These calculated values have been blurred a little, so none is exact.

The table lists the approximate DFT (r2SCAN) binding energy (positive if they attract) (H_i(+1) + O_i(-2) → H_i–O_i(-1)) for the H interstitial neighboring interstitial O in HfO2 (Pca21) as about 0.59 eV.
The approximate hybrid DFT (HSE06) value of the binding energy (positive if they attract) (Fermi level at the host's own trapped hole's level) for In on Hf's site next to Mg on Hf's site in monoclinic HfO2 (P21/c) (remark: the host may rearrange around In_Hf–Mg_Hf(+2); the host may rearrange around In_Hf(+1); the host may rearrange around Mg_Hf(+2)) is 1.19 eV.
For the binding energy (positive if they attract) (v_Hf(0) + H_i(+1) → v_Hf–H_i(+1)) of a vacancy of Hf next to interstitial H in HfSiO4 (I41/amd) (remark: the host may rearrange around v_Hf–H_i(+1)), approximate DFT (r2SCAN) yields 1.75 eV.
For B on Si's site next to interstitial H in 4H-SiC (P63mc), the binding energy (positive if they attract) (B_Si(-1) + H_i(+1) → B_Si–H_i(0)) at the approximate DFT (r2SCAN) level of theory is about 2.07 eV.
Note on As on the Te site neighboring a Te vacancy defect in sphalerite-type CdTe: binding energy (positive if they attract) (As_Te(-1) + v_Te(+2) → As_Te–v_Te(+1)) with approximate hybrid DFT (HSE06) is 0.85 eV.
Next is S on the N site neighboring Y on the Al site in wurtzite AlN (P63mc), where approximate PBE0 puts the binding energy (positive if they attract) (S_N(+1) + Y_Al(0) → S_N–Y_Al(+1)) at -0.32 eV.
This section concerns Cl on the S site neighboring Re on the Mo site in 2H-MoS2 (P63/mmc) (remark: the donor level of Re_Mo is probably too deep), whose binding energy (positive if they attract) (Cl_S(0) + Re_Mo(0) → Cl_S–Re_Mo(0)) in approximate DFT (r2SCAN) is 0.80 eV.
With exchange and correlation described by approximate DFT (r2SCAN), the binding energy (positive if they attract) (O_P(+1) + O_P(+1) → O_P–O_P(+2)) for O on the P site neighboring O on the P site in zinc blende GaP is about -0.33 eV.
With exchange and correlation described by approximate hybrid DFT (HSE06), the binding energy (positive if they attract) (Fermi level at the conduction band's bottom) for Ca on Al's site next to Ga on Al's site in α-Al2O3 (R-3c) (remark: some electrons of Ca_Al–Ga_Al(-3) may be the host's own; some electrons of Ga_Al(-2) may be the host's own) is about -0.2 eV.
The approximate hybrid DFT (HSE06) functional places the binding energy (positive if they attract) (Fermi level at the conduction band's bottom) for In on the Ga site neighboring Mn on the Ga site in hexagonal GaN at about -0.3 eV.
The approximate hybrid DFT (HSE06) functional places the binding energy (positive if they attract) (Cl_O(-1) + Zn_Cu(0) → Cl_O–Zn_Cu(-1)) for Cl on the O site neighboring Zn on the Cu site in cuprite Cu2O (remark: the host may rearrange around Cl_O–Zn_Cu(-1); the host may rearrange around Cl_O(-1)) at 0.91 eV.
